Output of a DFT surrogate for possibly hypothetical materials (not first-principles results).

We ran ML-r2SCAN+rVV10 on triclinic Al$_{13}$B$_{13}$C$_{6}$ in P1 and found that its formation energy per atom is -0.11 eV atom⁻¹. We ran ML-RPBE on the (110) surface of Ge2N in P42/mnm and found that its DFT-RPBE adsorption energy E$_{ads}$ of H is -0.36 eV. When the Y$_{2}$Si$_{2}$O$_{7}$ (110) (thortveitite structure)/Au (001) interface is calculated with ML-r2SCAN+rVV10 (remark: this method failed a lab check), the work of separation (WoS) is 0.77 J/m^2. When orthorhombic SiO(SeO$_{3}$) in Pna2$_{1}$ is calculated with ML-r2SCAN+rVV10, the predicted bandgap is 4.96 eV. When rhombohedral Cu$_{2}$Al$_{3}$Se in R$\bar{3}$m is calculated with ML-r2SCAN+rVV10, the rigidity modulus is 29.7 GPa. When tetragonal Sc$_{2}$CoCu in P4/mmm is calculated with ML-r²SCAN, the predicted bandgap is 0.00 eV. When the In$_{0.1875}$Ga$_{0.8125}$As$_{0.25}$Sb$_{0.75}$/AlAs heterojunction, coherently strained to (001)-oriented GaAs is calculated with ML-HSE06 + SOC (remark: this method failed a lab check), the valence-band edge of In$_{0.1875}$Ga$_{0.8125}$As$_{0.25}$Sb$_{0.75}$ above that of AlAs is 1.60 eV. When tetragonal Ba$_{6}$Gd$_{2}$Te$_{3}$O$_{18}$ in P$\bar{4}$ is calculated with ML-r²SCAN, the formation energy per atom is -2.58 eV atom⁻¹.